crystal & symmetry & method & estimated band gap [eV] \\
\hline
In(O2)F4 & C2/m & ML-HSE06+D3 & 2.34 \\
Nb4Sn6Bi3AsI2 & Cm & ML-HSE06 & 0.10 \\
Al₂BaTe₄ & Fddd & ML-HSE06 & 2.53 \\
Bi₃CsO₅ & Pnma & ML-HSEsol & 3.54 \\